Task: estimate the ML-r²SCAN with HSE06's shift result for amorphous Ba₁₇S₃₇Sn₁₇Te₂₉ (remark: a learned potential made the glass; this method failed a lab check).
Answer: estimated Tauc gap 1.15 eV

Q: What does ML-r²SCAN with HSE06's shift give for amorphous Se₄₇Te₅₃ (remark: a learned potential made the glass; this method failed a lab check)?
A: The estimated Tauc gap is 0.69 eV.

Q: What does ML-r²SCAN with HSE06's shift give for amorphous In₂₅Sb₃₀Te₄₅ (remark: a learned potential made the glass; this method failed a lab check)?
A: The estimated Tauc gap is 0.40 eV.

Task: estimate the ML-r²SCAN with HSE06's shift result for amorphous Lu₀.₆₉Y₀.₃₁O₁.₅ (remark: a learned potential made the glass; this method failed a lab check).
Answer: estimated Tauc gap 5.03 eV